These calculated values have been blurred a little, so none is exact

Hf0.5Zr0.5O2 in hafnia's polar orthorhombic form, with Hf and Zr in alternate (001) planes, C replacing an O atom next to a H interstitial | approximate HSE06 (remark: the host may rearrange around C_O–H_i(+7); C_O–H_i(+7) may not be converged) | ε(+7/+5) − E_V 2.35 eV
alpha-Al2O3, complex of the N_O substitutional defect and the Zn-on-Al substitution at nearest-neighbour separation | approximate HSE06 (remark: the host may rearrange around N_O–Zn_Al(+3)) | energy of the +3/+2 transition above the valence band top 0.97 eV
wurtzite GaN, C in place of one Ga atom next to S replacing a N atom | approximate HSE06 (remark: the host may rearrange around C_Ga–S_N(0)) | transition level for +1/0 relative to the VBM 2.97 eV
monoclinic HfO2, Si on the Hf sublattice immediately neighbouring Sc substituting for Hf | approximate HSE06 (remark: the host may rearrange around Sc_Hf–Si_Hf(+1)) | ε(+1/0) referenced to the valence band edge 0.8 eV